Learned estimates of DFT results for real and hypothetical materials:

[an ML model of a dielectric-dependent hybrid with spin–orbit coupling] LaScO3–LaAlxSc1−xO3 (x = 0.25) heterointerface, pseudomorphic on KTaO3(001) (remark: this method failed a lab check): hole barrier from the first layer into the second = -0.04 eV
[an ML model of a dielectric-dependent hybrid with spin–orbit coupling] KTaxNb1−xO3 (x = 0.5)–AgNbO3 heterointerface, pseudomorphic on CaZrO3(001) (remark: this method failed a lab check): hole barrier from the first layer into the second = -0.75 eV
[an ML model of a dielectric-dependent hybrid with spin–orbit coupling] CaTixGe1−xO3 (x = 0.75)–NaNbO3 heterointerface, pseudomorphic on YInO3(001) (remark: this method failed a lab check): hole barrier from the first layer into the second = -0.05 eV
[an ML model of a dielectric-dependent hybrid with spin–orbit coupling] PbHfxSn1−xO3 (x = 0.25)–NaxAg1−xTaO3 (x = 0.5) heterointerface, pseudomorphic on NaNbO3(001) (remark: this method failed a lab check): hole barrier from the first layer into the second = 0.15 eV
[an ML model of a dielectric-dependent hybrid with spin–orbit coupling] PbSnxTi1−xO3 (x = 0.5)–BaZrxTi1−xO3 (x = 0.5) heterointerface, pseudomorphic on CaTiO3(001) (remark: this method failed a lab check): hole barrier from the first layer into the second = 1.06 eV
[an ML model of a dielectric-dependent hybrid with spin–orbit coupling] KNbO3–BaZrxTi1−xO3 (x = 0.25) heterointerface, pseudomorphic on SrSnO3(001) (remark: this method failed a lab check): hole barrier from the first layer into the second = 0.18 eV
[an ML model of a dielectric-dependent hybrid with spin–orbit coupling] KTaO3–NaSbO3 heterointerface, pseudomorphic on PbTiO3(001) (remark: this method failed a lab check): hole barrier from the first layer into the second = 0.46 eV
[an ML model of a dielectric-dependent hybrid with spin–orbit coupling] β-AlxIn1−xGaO3 (x = 0.5)–β-(AlxGa1−x)2O3 (x = 0.125) heterointerface, pseudomorphic on β-AlGaO3(010) (remark: this method failed a lab check): hole barrier from the first layer into the second = 0.27 eV